Surrogate-model predictions

- cubic MgPd(110)/cubic K₂SiF₆(110) interface: ML-estimated r²SCAN+rVV10 (remark: this method failed a lab check: work of separation) work of separation 0.36 J/m²
- orthorhombic Mo₂C(010)/α-Ti₃AlC₂(0001) interface: ML-estimated r²SCAN+rVV10 work of separation 4.66 J/m²
- rutile-type RuO₂(110)/cubic PbSe(110) interface: ML-estimated r²SCAN+rVV10 (remark: this method failed a lab check: work of separation) work of separation 0.84 J/m²
- tetragonal Hf₂Si(001)/cubic Laves phase YRh₂(111) interface: ML-estimated r²SCAN+rVV10 work of separation 4.01 J/m²